Q: What does ML-r2SCAN give for amorphous Si84P16 oxide (remark: a learned potential made the glass)?
A: The static k value is 3.94.

Task: estimate the ML-r2SCAN result for ZnHPO4·H2O (space group P-1).
Answer: total (electronic + ionic) dielectric constant 5.98